| Formula | Space group | System | Functional | Ionisation energy [eV] |
|---|---|---|---|---|
| BaMoO4 | I41/a | (001) surface | ML-r²SCAN+U | 7.20 |
| ZnGa2SiN4 (102) | I-42m | - | ML-r²SCAN+rVV10 | 5.61 |